These calculated values have been blurred a little, so none is exact

Ti [P63/mmc], vacancy-mediated Re_Ti (V_Ti partner), hcp / approximate r2SCAN / long-range migration barrier (within the (0 0 1) plane): 1.23 eV
BAs [F-43m], Hf_B with a neighbouring V_B in charge state -2, zinc-blende / approximate r2SCAN (remark: In r2SCAN the search met a form with two or more host atoms on other elements' sites, 1.5 eV under the path's top; In r2SCAN, at the lowest form, the triplet lies only +0.37 eV from the closed shell before it relaxes, and it has a path only in the smaller cell) / migration barrier (in all three dimensions): 3.35 eV
germanium, Br interstitial [+1] / approximate r2SCAN / energy barrier for diffusion (excluding formation) (in all three dimensions): 2.03 eV
fcc Rh, Pt_Rh–V_Rh pair / approximate r2SCAN / migration barrier (in all three dimensions): 1.87 eV
LiTaO3, +1 state of F substituting O and migrating via a O vacancy, rhombohedral / approximate r2SCAN / rate-limiting migration barrier (at least along [1 2 -1]): 1.7 eV
β-Ga2O3, interstitially diffusing Mn carrying total charge +2, unpaired electrons: 5 / approximate r2SCAN / diffusion barrier (along [0 1 0]): 0.63 eV
rock-salt MgO, vacancy-mediated F_O (V_O partner) carrying total charge +1 / approximate r2SCAN (remark: At the highest saddle the closed shell isn't the lowest electronic state) / activation energy for migration (in all three dimensions): 4.61 eV
YF3 [Pnma], +2 state of W in interstitial configuration, orthorhombic, unpaired electrons: 2 / approximate r2SCAN / migration barrier (along [0 1 0]): 1.44 eV
InP [F-43m], interstitial Zr in the +4 charge state, zinc-blende / approximate r2SCAN / energy barrier for diffusion (excluding formation) (in all three dimensions): 2.62 eV
AlAs, Li interstitial with charge +1, zinc-blende / approximate r2SCAN / migration barrier (in all three dimensions): 0.87 eV
CdTe, -1 state of H on interstitial sites, zinc-blende / approximate HSE06 / rate-limiting migration barrier (in all three dimensions): 0.87 eV
LaAlO3 [R-3c], Cl migration by the vacancy mechanism, rhombohedral, on O's site, paired with a vacancy of O, charge +3 / approximate HSE06 (remark: The guest and the vacancy have formal charges of one sign, so they may repel, and be kept together only by the definition) / long-range migration barrier (in all three dimensions): 0.81 eV
Si3N4 [P63/m], migration of interstitial oxygen, β-phase, charge -2 / approximate r2SCAN / migration enthalpy (along [0 0 1]): 0.82 eV
La2O3 [P-3m1], H(i) [-1], hexagonal / approximate r2SCAN / kinetic barrier to long-range diffusion (within the (0 0 1) plane): 1.6 eV
In2O3 [Ia-3], migration of interstitial Na, bixbyite, charge +1 / approximate r2SCAN / migration barrier (in all three dimensions): 1.04 eV
ZrO2 [P21/c], -1 state of F in interstitial configuration, monoclinic / approximate HSE06 (remark: The lowest form's or the saddle's largest moves, in the smaller cell and then in HSE06, add up to over 0.8 Å, so HSE06's value is less sure) / kinetic barrier to long-range diffusion (within the (1 0 0) plane): 1.39 eV